Output of a DFT surrogate (not simulated directly)

92.5SiO₂-5.9La₂O₃-1.6B₂O₃ glass (mol%) by ML-r2SCAN with HSE06's shift (remark: a learned potential made the glass; this method failed a lab check) → estimated Tauc-plot optical bandgap 6.69 eV
amorphous Ta73Si17Ti10 oxide by ML-r2SCAN with HSE06's shift (remark: a learned potential made the glass; this method failed a lab check) → estimated Tauc-plot optical bandgap 4.61 eV
51SiO₂–43ZrO₂–6BaO glass (mol%) by ML-r2SCAN with HSE06's shift (remark: a learned potential made the glass; this method failed a lab check) → estimated Tauc-plot optical bandgap 5.65 eV
40.2SiO₂–14.9B₂O₃–29.9SrO–14.9TiO₂ glass (mol%) by ML-r2SCAN with HSE06's shift (remark: a learned potential made the glass; this method failed a lab check) → estimated Tauc-plot optical bandgap 4.57 eV